Note: every value here is a machine-learned estimate of the named method's result; none was calculated or measured. Some random noise has been added.

We report the ML-predicted r2SCAN+rVV10 relaxed film-substrate work of separation for Ti-terminated TiB2 (0001) (aluminium diboride type) covered first with 10.5 atoms/nm² of hydrogen and then with La (111) (remark: this method has passed no lab check, and failed one on pairs that react) as 1.95 J/m2.
System: Sb (0001)/Si-terminated W5Si3 (110) (W5Si3 type) with 11.2 boron atoms per square nanometre between film and substrate (remark: not checked against measurements); functional: ML-predicted r2SCAN; film-substrate work of separation (including relaxation, with the impurity remaining on the surface where it is more stable): 0.21 J/m2.
Applied to the interface between Ag (001) and W2C (111) (ζ-Fe2N type) containing sulfur at a dose of 8.2e14 cm^-2 (remark: this method has passed no lab check, and failed one on pairs that react), ML-predicted r2SCAN+rVV10 gives the work of separation as 0.9 J/m2.
Our ML-predicted r2SCAN+rVV10 estimate of the separation energy per unit area (after relaxation, impurity kept on the side that minimizes the energy) for an interface holding an amount of sulfur equivalent to 1/4 ML between Cr (110) and NiGe (210) (MnP type) (remark: this method has passed no lab check, and failed one on pairs that react) is 2.0 J/m2.
Estimated relaxed adhesion energy (work per area to split the interface, minimized over which surface keeps the impurity) for the Zn (0001)/Ti-terminated Ti2AlC (0001) (211 MAX type) stack with an amount of fluorine equivalent to 0.78 ML between the layers (remark: this method has passed no lab check, and failed one on pairs that react) (ML-predicted r2SCAN+rVV10): about 0.4 J/m2.
The ML-predicted r2SCAN number for the relaxed interfacial work of separation of a layer of W (110) on a substrate of ScB2 (10-11) (aluminium diboride type) with 8.4e14 atoms/cm² of hydrogen sandwiched between them (remark: not checked against measurements) is about 1.8 J/m2.
Method: ML-predicted r2SCAN+rVV10; property: relaxed separation work (lower of the values for leaving the impurity on the film or on the substrate); structure: Co (0001) on WSi2 (001) (molybdenum disilicide type) with chromium at 8.1 atoms per nm² trapped beneath the film (remark: this method has passed no lab check, and failed one on pairs that react); value: 4.2 J/m2.
What does ML-predicted r2SCAN give for the relaxed separation work (lower of the values for leaving the impurity on the film or on the substrate) of the Pd (111)/Zr-terminated ZrB2 (0001) (aluminium diboride type) interface with 9.9 atoms of boron per square nanometre (remark: not checked against measurements)? 4.44 J/m2.
As for Rh (111) bonded to Ni2B (101) (CuAl2 type) with sulfur at a dose of 8.6e14 cm^-2 in between (remark: this method has passed no lab check, and failed one on pairs that react), the relaxed interfacial work of separation with ML-predicted r2SCAN+rVV10 comes out at 2.2 J/m2.
